# Machine-learning estimates for real and hypothetical materials (not calculations)

Calculations on CuRu₄P₅ [#10] with ML-r²SCAN yield a net spin moment of 0.000 Bohr magnetons per atom.
With ML-r²SCAN, we obtain for Zn₉Mg₅Y₂ [#139] a reflectance (λ = 450 nm) of 67.4 %.
Calculations on GaAs0.25P0.75/In0.3125Al0.6875As0.8125P0.1875 on Zn0.3125Mg0.6875S(001) with ML-HSE06 with spin–orbit coupling yield an estimated Eg(In₀.₃₁₂₅Al₀.₆₈₇₅As₀.₈₁₂₅P₀.₁₈₇₅) of 1.63 eV.
Calculations on RhPS₃ [#148] with ML-HSE06 yield an estimated band gap in the presence of spin-orbit coupling of 2.19 eV.
Calculations on CsBi2 [Imma] with ML-r²SCAN yield a spectral position of the reflectivity minimum of 502 nm.
With ML-r2SCAN+rVV10, we obtain for Y₄PS₂ [#5] a Young's modulus of elasticity of 117 GPa.
Calculations on SrMnAs₂O₈ [#12] with ML-r2SCAN+U yield an elastic tensor component C12 of 40 GPa.
With ML-r2SCAN shifted to the HSE06 gap, we obtain for TiSi₄GeO₁₁ [#164] an absorption threshold for vertical transitions at α = 10 μm⁻¹ of 4.51 eV.
With ML-r2SCAN shifted to the HSE06 gap, we obtain for IrIn₂Li₃O₆ [#1] an absorption threshold for vertical transitions at α = 10 μm⁻¹ of 4.26 eV.
With ML-r²SCAN, we obtain for Zr5VRh4 [P4/mmm] an elastic tensor component C11 of 194 GPa.
Calculations on Ce₆BaLi₆B₆₀ [#44] with ML-r²SCAN yield a largest site-resolved magnetic moment of 0.93 Bohr magnetons.
Calculations on Zn₁₁GeW₁₂ [#186] with ML-r²SCAN yield a real dielectric function ε1(633 nm) of 4.1.
With ML-r²SCAN, we obtain for InCo₂YO₄ [#164] a lateral contraction ratio ν of 0.370.
Calculations on Ti33GeSi14 [F222] with ML-r²SCAN yield a spectral position of the reflectivity minimum of 464 nm.
Calculations on N₂H₈VO₈Te₂ [#100] with ML-r2SCAN+U+rVV10 yield a mean-field ordering temperature of 3.2 K.
Calculations on the Ta₂C (011̄1) [P3̄m1]/Ca₂YO₄ (010) [P2₁/c] interface, coincidence cell 3 with ML-r2SCAN+rVV10 with HSE06 band edges (remark: this method failed a lab check) yield a ΦBp of 2.84 eV.
Calculations on Ag₃Na₂KCl₆ [#12] with ML-r2SCAN+rVV10 shifted to the HSE06 gap yield a birefringence Δn at long wavelengths of 0.0096.
Calculations on Sr12Ca8Mg2Al3 [I41/acd] with ML-r²SCAN yield a resistivity–mean free path product (ρλ) of 51.1 ×10⁻¹⁶ Ω m².
With ML-r2SCAN+rVV10, we obtain for CdCaCs₂P₂ [#115] an elastic tensor component C12 of 18 GPa.
With ML-r2SCAN+U, we obtain for Ni₆Sr₁₂O₂₃ [#2] a V/N of 13.1 Å³ per atom.
With ML-r²SCAN, we obtain for Lu6Mn2Se9S3 [P-1] an effective longitudinal optical phonon frequency of 23.8 meV.
With ML-r²SCAN, we obtain for Cu₂PtBa₄ [#12] an average imaginary part of the interband relative permittivity (800–2500 nm) of 25.0.
With ML-r²SCAN, we obtain for Pt₃Sr [#59] an imaginary dielectric function ε2 (interband only) at 1.25 eV of 28.5.
With ML-r²SCAN, we obtain for IrGa₂BiO₈ [#65] a lattice vibrational free energy at 100 K of 68.6 meV per atom.